Learned estimates of DFT results for possibly hypothetical materials (not first-principles results)

Crystal; Space group; Case; Functional; Remark; Result
VCoSi on BP(110); -; -; ML-r2SCAN with HSE06 band edges; this method failed a lab check; Ec − EF at the interface 1.30 eV
ScNi on β-Ga2O3(100); -; -; ML-r2SCAN with HSE06 band edges; this method failed a lab check; Ec − EF at the interface -0.02 eV
hafnium (Hf); #191; dilute limit of Ba doping; ML-r2SCAN; -; heat of solution with respect to the pure elemental solute 3.09 eV
zirconium rhodium nitride (Zr₂RhN₂); #139; (001) surface plane; ML-PBEsol; -; surface formation energy 1.54 J m⁻²